Surrogate-model predictions for known or invented materials (not first-principles results)

We ran ML-HSE06 with spin-orbit coupling where it matters, over all directions on ordered In0.8Sc0.2N (No. 4) and found that its electron effective mass m* is 0.157 m_0. When C18H24N2O4Ni (No. 2) is calculated with ML-r2SCAN+rVV10, the electron effective mass m* is 9.4 m_0. We ran ML-r2SCAN+U on cesium vanadium oxide (Cs2V2O5) (No. 12) and found that its electron effective mass m* is 7.6 m_0. We ran ML-DFT (r2SCAN) on strontium aluminum fluoride (SrAlF5) (No. 14) and found that its electron effective mass m* is 0.55 m_0. When CsF6Sb (No. 148) is calculated with ML-DFT (r2SCAN), the electron effective mass m* is 0.84 m_0. When sodium cadmium titanium sulfide (Na2CdTiS4) (No. 82) is calculated with ML-r2SCAN+rVV10, the electron effective mass m* is 2.9 m_0. We ran ML-r2SCAN+rVV10 on lanthanum lutetium scandium telluride (La2Lu3ScTe9) (No. 1) and found that its electron effective mass m* is 0.78 m_0. We ran ML-DFT (r2SCAN) on thulium niobium oxide (Tm3NbO7) (No. 63) and found that its electron effective mass m* is 2.08 m_0. We ran ML-DFT (r2SCAN) on Bi4Si3S12 (R3c) and found that its electron effective mass m* is 1.34 m_0. When EuHP4O12 (P-3m1) is calculated with ML-DFT (r2SCAN), the electron effective mass m* is 21.6 m_0. We ran ML-r2SCAN+U on cesium manganese indium chloride (CsMnInCl4) (No. 11) and found that its electron effective mass m* is 1.18 m_0. When F6GeIn (No. 2) is calculated with ML-DFT (r2SCAN), the electron effective mass m* is 0.90 m_0. We ran ML-r2SCAN+U on Cl2Cs3F5Mn2 (No. 113) and found that its electron effective mass m* is 0.49 m_0. We ran ML-r2SCAN+rVV10 on AsBeLiO4 (No. 82) and found that its electron effective mass m* is 0.60 m_0. We ran ML-r2SCAN+rVV10 on potassium radium tin telluride (K2RaSnTe4) (No. 121) and found that its electron effective mass m* is 0.40 m_0. When C5H5BrCuN3O2 (No. 14) is calculated with ML-r2SCAN+rVV10, the electron effective mass m* is 5.7 m_0. When Br4KOP (No. 5) is calculated with ML-r2SCAN+rVV10, the electron effective mass m* is 0.79 m_0. We ran ML-r2SCAN+rVV10 on Cr2Bi7O14 (P1) and found that its electron effective mass m* is 4.8 m_0. When As8MgN14 (No. 63) is calculated with ML-DFT (r2SCAN), the electron effective mass m* is 0.46 m_0. When lithium thorium molybdenum sulfide (Li2ThMo2S11) (No. 198) is calculated with ML-DFT (r2SCAN), the electron effective mass m* is 10.1 m_0. We ran ML-DFT (r2SCAN) on BaZn(SO4)2 (P-3) and found that its electron effective mass m* is 0.54 m_0. When Ca3SnI2 (Immm) is calculated with ML-r2SCAN+rVV10, the electron effective mass m* is 0.36 m_0. When Ba8Br9Cl3O2 (No. 186) is calculated with ML-r2SCAN+rVV10, the electron effective mass m* is 0.67 m_0. We ran ML-DFT (r2SCAN) on francium rubidium lutetium fluoride (Fr2RbLuF6) (No. 225) and found that its electron effective mass m* is 0.43 m_0.